Surrogate-model predictions

Within ML-estimated r²SCAN+rVV10, the tetragonal FePd(101)/hexagonal CdS(10-10) interface (remark: this method failed a lab check: work of separation) is found to have a work of interfacial separation of 1.35 J/m2.
the hexagonal Cr₂AlC(0001)/hexagonal BaAl₂O₄(0001) interface was studied in ML-estimated r²SCAN+rVV10 (remark: this method failed a lab check: work of separation), where its work of interfacial separation equals 1.91 J/m2.
the trigonal Ti₆O(10-10)/tetragonal CuBSe₂(103) interface was studied in ML-estimated r²SCAN+rVV10 (remark: this method failed a lab check: work of separation), where its work of interfacial separation equals 3.3 J/m2.
the hexagonal TaSi₂(0001)/tetragonal NbPd₃(112) interface was studied in ML-estimated r²SCAN+rVV10, where its work of interfacial separation equals 4.4 J/m2.
Within ML-estimated r²SCAN+rVV10, the tetragonal TiH₂(112)/cubic CaF₂(110) interface (remark: this method failed a lab check: work of separation) is found to have a work of interfacial separation of 0.92 J/m2.
Pm-3m PrMg(110) on C2/m Ti8Se3(001) was studied in ML-estimated r²SCAN+rVV10, where its work of interfacial separation equals 2.15 J/m2.
I41/amd MoB(001) on I4/mcm Ta2Ni(101) was studied in ML-estimated r²SCAN+rVV10, where its work of interfacial separation equals 5.12 J/m2.
P41212 SiO2(001) on Pm-3m Ca3SnO(100) was studied in ML-estimated r²SCAN+rVV10, where its work of interfacial separation equals 2.6 J/m2.